Surrogate-model predictions

| formula | theory | remark | work of separation [J/m²] |
|---|---|---|---|
| LaMg (100)/SrNbO$_3$ (010) interface | ML-estimated r²SCAN+rVV10 | - | 2.95 |
| Pnma Ca2Si(100) on Pnma Rb2ZnCl4(011) | ML-estimated r²SCAN+rVV10 | - | 0.52 |
| PdS$_2$ (001)/Sm$_2$O$_2$S (01$\bar{1}$1) interface | ML-estimated r²SCAN+rVV10 | - | 0.51 |
| P4/mmm CoPt(001) on Fm-3m CaF2(110) | ML-estimated r²SCAN+rVV10 | this method failed a lab check: work of separation | 0.73 |
| I41md TaP(103) on P41212 TeO2(110) | ML-estimated r²SCAN+rVV10 | this method failed a lab check: work of separation | 1.05 |
| HfW$_2$ (111)/Pt (111) interface | ML-estimated r²SCAN+rVV10 | - | 6.26 |
| Ti (0001)/Hf$_2$Te (001) interface | ML-estimated r²SCAN+rVV10 | - | 2.48 |
| Th (100)/Ta$_3$Al$_2$C (100) interface | ML-estimated r²SCAN+rVV10 | - | 3.59 |